Estimates for ideal, clean interfaces

## Ta3B2(100) (P4/mbm) with a MnSb(10-10) (P6_3/mmc) overlayer
surrogate r2SCAN+rVV10 results
W_sep: 2.99 J/m2

## MgSb2O6(100) (P4_2/mnm) with a Te(10-10) (P3_121) overlayer
surrogate r2SCAN+rVV10 results
W_sep: 0.41 J/m2

## GdTaO4(001) (P2/c) with a TbMg(100) (Pm-3m) overlayer
surrogate r2SCAN+rVV10 results
remark: this method failed a lab check: work of separation
W_sep: 2.13 J/m2

## Fddd TiSi2(010) on Pmmn Cu3Al(001)
surrogate r2SCAN+rVV10 results
W_sep: 2.69 J/m2

## Cr(100) (Im-3m) with a V5Si3(100) (I4/mcm) overlayer
surrogate r2SCAN+rVV10 results
W_sep: 3.99 J/m2

## LaCu2(10-10) (P6/mmm) with a Pd4Se(110) (P-42_1c) overlayer
surrogate r2SCAN+rVV10 results
W_sep: 3.62 J/m2

## MnPd(110) (P4/mmm) with a Pt(110) (Fm-3m) overlayer
surrogate r2SCAN+rVV10 results
W_sep: 4.2 J/m2

## Pnma YCuS2(100) on P63/mmc LaSeF(10-10)
surrogate r2SCAN+rVV10 results
W_sep: 0.65 J/m2

## ThRh3(110) (Pm-3m) with a RhSi(110) (P2_13) overlayer
surrogate r2SCAN+rVV10 results
W_sep: 4.21 J/m2

## Cs2TeBr6(100) (Fm-3m) with a HfO2(001) (P4_2/nmc) overlayer
surrogate r2SCAN+rVV10 results
W_sep: 0.22 J/m2

## Fm-3m Li2Se(110) on Pnma LaScO3(100)
surrogate r2SCAN+rVV10 results
W_sep: 1.32 J/m2

## In(001) (I4/mmm) with a NiSi2(111) (Fm-3m) overlayer
surrogate r2SCAN+rVV10 results
W_sep: 1.42 J/m2